Rough figures, taken from calculations and perturbed at random

Crystal	Space group	System	Method	Migration energy (in all three dimensions) [eV]
W	Im-3m	vacancy-mediated Nb diffusion, bcc, on W's site, paired with a vacancy of W	approximate r2SCAN	2.68